These calculated values have been blurred a little, so none is exact.

In approximate DFT (r2SCAN), the interface segregation energy E_seg with respect to bulk Ge associated with Pb substituting for Ge or Si at the interface of Ge grown on Si0.25Ge0.75(001) (areal density 0.79 × 10¹⁴ cm⁻²) (remark: the alloy is an ordered stand-in) is about 0.08 eV.
With approximate hybrid DFT (HSE06), the binding energy (positive if bound) for neutral defects for a pair made of an Al-on-In substitution and a Ga-on-In substitution in cubic In2O3 is -0.18 eV.
If approximate hybrid DFT (HSE06) is used for Li as an interstitial at the interface of Si0.5Ge0.5 on Si(001) (1.69×10¹⁴ per cm²) (remark: the alloy is an ordered stand-in), the resulting interface segregation energy E_seg with respect to bulk Si is about -0.13 eV.
For MoSi2N4/GaS bilayer (remark: this method failed a lab check: barrier for holes), the approximate r2SCAN+rVV10 with HSE06 band edges valence-band edge of GaS above that of MoSi2N4 is about -0.74 eV.
As for La in Ti at 900 K, the GB segregation free energy with approximate DFT (r2SCAN) comes out at about -0.07 eV.
Turning to Mg in place of Al or Ga at the interface of AlN on GaN(0001) (2.85×10¹⁴ per cm²), the approximate DFT (r2SCAN) site-energy difference ΔE (AlN interior − GaN interior) amounts to 0.16 eV.
For a pair made of a substitutional B dopant and a substitutional B dopant in Ge, the approximate hybrid DFT (HSE06) binding energy (positive if bound) for neutral defects is about -0.2 eV.
Note that the approximate DFT (r2SCAN) interstitial site energy in the bulk-like region of Ge, referenced to the main interfacial site for F as an interstitial at the interface of Ge on Si(111) (1.95×10¹⁴ per cm²) (remark: another sort of site lies lower) is about -0.02 eV.
Checked the approximate DFT (r2SCAN) minimum computed energy of the pair at 4.61 Å relative to the pair at its shortest separation (total charge -2) for a pair made of a N-on-S substitution and a Ta-on-Mo substitution in 2H-MoS2 (P63/mmc) and got about -0.56 eV.
Within approximate DFT (r2SCAN), the GB segregation free energy for Cu in Ti at 450 K comes to about -0.10 eV.
Within the approximate r2SCAN+rVV10 approximation, the work of interfacial separation for Tl2PtCl6(111)/CaMg2As2(0001) takes the value about 0.85 J m⁻².
In this work, the (-1/0) thermodynamic transition level above the valence band edge for a La-on-Hf substitution in HfZrO4 (Pc, modeled as an ordered alloy) at the approximate PBE0 level is 1.0 eV.
